Approximate values from a learned model (not simulated directly).

crystal & symmetry & method & remark & result \\
\hline
P-4m2 AlInAs2(100) [zincblende (110)] on I4/m Ba2CaWO6(112), fit 3 & - & ML-r²SCAN+rVV10 with HSE06 band edges & - & valence offset (film less substrate) 3.3 eV \\
SrBi2O4 & R-3m & ML-r²SCAN and r²SCAN+rVV10 & - & static permittivity 10 \\
KBa2NpO5 & I4_1/acd & ML-r²SCAN & - & electronic permittivity 3.8 \\
P-3m1 Ho2O2Se(0001) on P63mc GaN(0001)A, fit 2 & - & ML-r²SCAN+rVV10 & this method failed a lab check & work of separation 2.4 J/m² \\
interface of GaAsSb (Sb fraction 0.25) with In0.625Ga0.375As0.625Sb0.375 on GaSb(001) & - & ML-HSE06+SOC & this method failed a lab check & electron barrier from the first layer into the second 0.0 eV \\
non-crystalline Al0.22As0.08Sb0.38Te0.18Se0.14 & - & ML-r²SCAN+D3 & a learned potential made the glass & predicted gap without tail states 1.3 eV \\
NH4(HF)3F & R3c & ML-r²SCAN+rVV10 & - & mean electron mass 0.6 m_e \\
V3Mn2Rh & P4/mmm & ML-r²SCAN & - & bulk modulus 121 GPa \\
PuCoZn (010) & Amm2 & ML-r²SCAN & - & surface energy 1.3 J/m2 \\
La2CoSi6 (111) & Fm-3m & ML-r²SCAN & - & work function 3.8 eV \\
interface of HgZnTe (Hg fraction 0.375) with InGaP (In fraction 0.875) on InP(001) & - & ML-HSE06+SOC & this method failed a lab check & electron barrier from the first layer into the second -0.4 eV \\
amorphous Lu0.6Si0.4O1.7 on monolayer WSe2 & - & ML-r²SCAN with hybrid band edges & a learned potential made the glass; this method failed a lab check & electron barrier 2.1 eV \\